Values estimated by a neural network for real and hypothetical materials

Calculations on Y5Cl4 (Cccm) with ML-r2SCAN yield a formation energy of -1.54 eV per atom. Calculations on VPa<sub>5</sub>Ge<sub>2</sub> (P2/m) with ML-r2SCAN yield a formation energy of -0.28 eV per atom. Calculations on Pd12InSn3 (P4/mmm) with ML-r2SCAN yield a formation energy of -0.49 eV per atom. Calculations on BaLaThCu<sub>3</sub>Bi<sub>3</sub>Sb (Cc) with ML-r2SCAN+rVV10 yield a formation energy of -0.71 eV per atom. Calculations on Mo<sub>11</sub>MnGe<sub>24</sub> (C2) with ML-r2SCAN yield a formation energy of -0.07 eV per atom. Calculations on Ti<sub>4</sub>FGa<sub>2</sub>Fe<sub>9</sub> (I4/mmm) with ML-r2SCAN yield a formation energy of -0.36 eV per atom. Calculations on BaY3Zr3SbCl8 (P1) with ML-r2SCAN+rVV10 yield a formation energy of -1.97 eV per atom. Calculations on Sc<sub>4</sub>B<sub>3</sub>C<sub>4</sub> (Cmmm) with ML-r2SCAN+D4 yield a formation energy of -0.69 eV per atom.